Machine-learning estimates, not calculations

tetragonal Ta$_2$Si (211) grown on face-centered cubic Ag (111) by ML-r²SCAN+rVV10 => W$_{sep}$ 2.7 J/m2
cubic MgAu (110) grown on tetragonal CuGaS$_2$ (110) by ML-r²SCAN+rVV10 (remark: this method failed a lab check: work of separation) => W$_{sep}$ 1 J/m2
P-4m2 InGaP2(001) [zincblende (100)] on Fm-3m MgSe(100) by ML-r²SCAN+rVV10 => W$_{sep}$ 0.9 J/m2
hexagonal Hf (0001) grown on bcc Nb (100) by ML-r²SCAN+rVV10 => W$_{sep}$ 3.9 J/m2
cubic Sc$_3$InN (100) grown on tetragonal MoO$_2$ (001) by ML-r²SCAN+rVV10 => W$_{sep}$ 3.1 J/m2
I41/amd MoB(001) on I41/amd ThCl4(001) by ML-r²SCAN+rVV10 (remark: this method failed a lab check: work of separation) => W$_{sep}$ 0.8 J/m2
P63mc GaN(10-10) on Cmc21 K2Se3(110) by ML-r²SCAN+rVV10 => W$_{sep}$ 0.6 J/m2
Zr(0001) on TaN-ended TaN(0001) (ε-TaN structure) by ML-r²SCAN+rVV10 (remark: this method has passed no lab check, and failed one on pairs that react) => W$_{sep}$ 5.2 J/m2
cubic ScSe (100) grown on cubic BaNbO$_3$ (100) by ML-r²SCAN+rVV10 => W$_{sep}$ 1.3 J/m2
Pu2C3-type Y$_2$C$_3$ (100) grown on orthorhombic OsP$_2$ (101) by ML-r²SCAN+rVV10 (remark: this method failed a lab check: work of separation) => W$_{sep}$ 2.6 J/m2